compound & symmetry & method & electron band mass [mₑ] \\
\hline
BGaAs2 & P-4m2 & ML-r²SCAN & 0.254 \\
Fr14Na7Ag2Bi8F47 & Fm-3m & ML-r²SCAN & 2.11 \\
AgPF₆ (silver hexafluorophosphate) & R3̄m, rhombohedral & ML-r²SCAN+rVV10 & 0.63 \\
Ba₂Sc₂Zn₂PtO₈ & P4/mbm, tetragonal & ML-r²SCAN & 1.08 \\
CH₅NaO₆P₂ & P2₁/c, monoclinic & ML-r²SCAN+rVV10 & 0.62 \\
MgPa₆Ta₂Ni₃O₂₄ & P1, triclinic & ML-r²SCAN+U & 22.7 \\
C₁₃H₁₅BrITe₅Re & P1̄, triclinic & ML-r²SCAN+rVV10 & 2.8 \\
CdSeO₄·H₂O & P2₁/c, monoclinic & ML-r²SCAN & 0.45 \\